Machine-learning estimates, not calculations

{"formula": "HfO2", "sg": "Pca21", "case": "Li on Hf's site next to interstitial H", "xc": "ML-HSE06", "remark": "shallow levels aren't counted", "(+/2+) level relative to the valence band maximum [eV]": 0.5}